Estimated by a model fitted to DFT

[ML-predicted r²SCAN+rVV10] LaSe(100) [Fm-3m] on a CoPt(100) [P4/mmm] substrate: work per unit area to separate the interface into two free surfaces = 2.68 J/m^2
[ML-predicted r²SCAN+rVV10] K(110) on SnO(001) (litharge structure) (remark: this method failed a lab check: a work of adhesion's change between two substrates): reversible work per unit area to separate the interface into two free surfaces = 0.32 J/m^2
[ML-predicted r²SCAN+rVV10] Au(111) on Ta3N5(110) (pseudobrookite structure) (remark: this method failed its lab check): reversible work per unit area to separate the interface into two free surfaces = 0.97 J/m^2
[ML-predicted r²SCAN+rVV10] R-3m Y2C(0001) on Pnma Cr3C2(101): work per unit area to separate the interface into two free surfaces = 3.47 J/m^2
[ML-predicted r²SCAN+rVV10] FePd(101) [P4/mmm] on a SrHg(100) [Pm-3m] substrate: work per unit area to separate the interface into two free surfaces = 2.24 J/m^2
[ML-predicted r²SCAN+rVV10] Dy(0001) [P63/mmc] on a Ni3Si(110) [Pm-3m] substrate: work per unit area to separate the interface into two free surfaces = 4.25 J/m^2
[ML-predicted r²SCAN+rVV10] Im-3m Nb(100) on I4/mmm ZrAl3(001): work per unit area to separate the interface into two free surfaces = 3.83 J/m^2
[ML-predicted r²SCAN+rVV10] Pnma PdSi(011) on P63/mmc Ru2B3(10-12): work per unit area to separate the interface into two free surfaces = 3.25 J/m^2
[ML-predicted r²SCAN+rVV10] Nd2O2S(0001) [P-3m1] on a Li2S(111) [Fm-3m] substrate: work per unit area to separate the interface into two free surfaces = 1.26 J/m^2
[ML-predicted r²SCAN+rVV10] Pt(110) [Fm-3m] on a ZrTe(11-20) [P-6m2] substrate: work per unit area to separate the interface into two free surfaces = 3.88 J/m^2
[ML-predicted r²SCAN+rVV10] DyH2(110) [Fm-3m] on a Pt2Ge3(100) [Pnma] substrate: work per unit area to separate the interface into two free surfaces = 2.12 J/m^2
[ML-predicted r²SCAN+rVV10] NbIr(110) [P4/mmm] on a Pb(100) [Fm-3m] substrate: work per unit area to separate the interface into two free surfaces = 2.43 J/m^2
[ML-predicted r²SCAN+rVV10] C2/m TaSb2(20-1) on F-43m BN(100) (remark: this method failed a lab check: work of separation): work per unit area to separate the interface into two free surfaces = 0.92 J/m^2
[ML-predicted r²SCAN+rVV10] P-62m Pd2Si(11-21) on I4/mmm Li2CN2(101) (remark: this method failed a lab check: work of separation): work per unit area to separate the interface into two free surfaces = 0.85 J/m^2
[ML-predicted r²SCAN+rVV10] RbDyO2(10-11) [R-3m] on a ZrGeTe4(010) [Cmc21] substrate: work per unit area to separate the interface into two free surfaces = 0.54 J/m^2
[ML-predicted r²SCAN+rVV10] Ca2Si(100) [Pnma] on a Te2SO7(010) [Pmn21] substrate: work per unit area to separate the interface into two free surfaces = 0.98 J/m^2
[ML-predicted r²SCAN+rVV10] Fd-3m NdMg2(110) on I4/m Nb5Te4(100): work per unit area to separate the interface into two free surfaces = 1.18 J/m^2
[ML-predicted r²SCAN+rVV10] Au2O3(010) [Fdd2] on a ZrSe3(001) [P21/m] substrate: work per unit area to separate the interface into two free surfaces = 0.89 J/m^2
[ML-predicted r²SCAN+rVV10] interface between Ir(001) and Ni2Si(101) (Co2Si type) (remark: this method has passed no lab check, and failed one on pairs that react): reversible work per unit area to separate the interface into two free surfaces = 4.93 J/m^2
[ML-predicted r²SCAN+rVV10] interface between Al(111) and TiSi(210) (FeB type) (remark: this method has passed no lab check, and failed one on pairs that react): reversible work per unit area to separate the interface into two free surfaces = 2.11 J/m^2
[ML-predicted r²SCAN+rVV10] ZnSiN2(010) [Pna21] on a LiC(011) [Immm] substrate: work per unit area to separate the interface into two free surfaces = 1.76 J/m^2
[ML-predicted r²SCAN+rVV10] I-42m Cu2CdSiTe4(001) on Pnnm OsP2(101): work per unit area to separate the interface into two free surfaces = 1.2 J/m^2
[ML-predicted r²SCAN+rVV10] CoB(110) [Pnma] on a BaSnO3(100) [Pm-3m] substrate (remark: this method failed a lab check: work of separation): work per unit area to separate the interface into two free surfaces = 2.63 J/m^2
[ML-predicted r²SCAN+rVV10] Pm-3m TaIr3(110) on Cc Ga2Se3(010) (remark: this method failed a lab check: work of separation): work per unit area to separate the interface into two free surfaces = 2.57 J/m^2
[ML-predicted r²SCAN+rVV10] PrPt2(111) [Fd-3m] on a GaPO4(0001) [P3121] substrate (remark: this method failed a lab check: work of separation): work per unit area to separate the interface into two free surfaces = 2.98 J/m^2
[ML-predicted r²SCAN+rVV10] NbC(100) [Fm-3m] on a Mo2C(111) [Pbcn] substrate: work per unit area to separate the interface into two free surfaces = 2.97 J/m^2
[ML-predicted r²SCAN+rVV10] IrO2(110) [P42/mnm] on a MoC(10-10) [P-6m2] substrate: work per unit area to separate the interface into two free surfaces = 2.66 J/m^2
[ML-predicted r²SCAN+rVV10] ZnTe(110) [F-43m] on a NaN3(01-12) [R-3m] substrate: work per unit area to separate the interface into two free surfaces = 0.23 J/m^2
[ML-predicted r²SCAN+rVV10] HoS(100) [Fm-3m] on a Ti5Si3(10-10) [P63/mcm] substrate: work per unit area to separate the interface into two free surfaces = 2.31 J/m^2
[ML-predicted r²SCAN+rVV10] Rh(111) [Fm-3m] on a K(110) [Im-3m] substrate: work per unit area to separate the interface into two free surfaces = 1.25 J/m^2
[ML-predicted r²SCAN+rVV10] CaMg2Sb2(0001) [P-3m1] on a Mg4Nb2O9(0001) [P-3c1] substrate: work per unit area to separate the interface into two free surfaces = 1.04 J/m^2
[ML-predicted r²SCAN+rVV10] TiSi(110) [Pnma] on a Zr2InN(10-10) [P63/mmc] substrate: work per unit area to separate the interface into two free surfaces = 1.68 J/m^2